Estimates, from a fitted model

ML-estimated longitudinal sound velocity [km s⁻¹]:
CsTc3BrCl12: 2.71
Sr<sub>3</sub>Cr<sub>2</sub>Sn<sub>3</sub>O<sub>12</sub> (strontium chromium tin oxide): 6.3
Sn<sub>0.25</sub>Pt<sub>0.75</sub>O<sub>2</sub> (tin platinum oxide): 5.8
Fe<sub>0.3</sub>Cr<sub>0.7</sub>As<sub>2</sub> (iron chromium arsenide): 5.6
Mg<sub>2</sub>GeS<sub>4</sub>: 5.7
K0.5Na0.5F: 5.1
Bi<sub>2</sub>CS: 2.71
La<sub>3</sub>Fe<sub>5</sub>O<sub>12</sub> (lanthanum iron oxide): 6.2
intermetallic Ni<sub>0.05</sub>Ag<sub>0.95</sub>: 3.74
Mg<sub>1.2</sub>Zn<sub>1.8</sub>Sb<sub>2</sub> (magnesium zinc antimonide): 3.81
CsBiSeO: 2.60
Zr<sub>3</sub>GeC<sub>2</sub>: 6.9
SnNi<sub>3</sub>Ge<sub>2</sub> (tin nickel germanide): 4.94
Ba<sub>0.92</sub>Ni<sub>4</sub>Sb<sub>2.5</sub>Sn<sub>9.5</sub>: 4.14
Li3PrAu2: 2.97
intermetallic Mg<sub>2</sub>Rh<sub>3</sub>: 5.3
Bi1.51Sb0.49Pt: 3.44
HfPdSb (hafnium palladium antimonide): 4.00
Hf<sub>3</sub>Te<sub>2</sub>Mo: 3.71
Mg2Si0.39Sn0.6Sb0.004Bi0.006: 5.7
intermetallic GdFe<sub>1.84</sub>Cr<sub>0.16</sub>: 4.19
Fe2CuC: 5.8
TiGeTe3: 3.03
Ni<sub>4</sub>Sb<sub>4.3</sub>Ge<sub>7.7</sub>: 4.53
In<sub>8</sub>S<sub>2.26</sub>Te<sub>12.74</sub>: 2.71
Sc<sub>2</sub>GeO<sub>4</sub>: 7.1
KTl<sub>2</sub>Cl<sub>3</sub> (potassium thallium chloride): 2.53
BrTiNi<sub>2</sub>As<sub>2</sub>: 4.21
TiRuSb (titanium ruthenium antimonide): 5.2
La<sub>2</sub>Zr<sub>1.3</sub>Ce<sub>0.7</sub>O<sub>7</sub> (lanthanum zirconium cerium oxide): 6.1
intermetallic HfSc: 4.07
intermetallic PdMo<sub>2</sub> (Fd-3m, cubic): 5.6